the monolayer Bi<sub>2</sub>Te<sub>3</sub>/Pb(100) interface was studied in ML-r2SCAN+rVV10, where its unrelaxed work of adhesion equals 0.4 J/m2.
Within ML-r2SCAN, the (0001) facet of barium cadmium tin oxide (BaCdSn<sub>2</sub>O<sub>6</sub>) (R-3) is found to have an ionisation energy of 4.3 eV.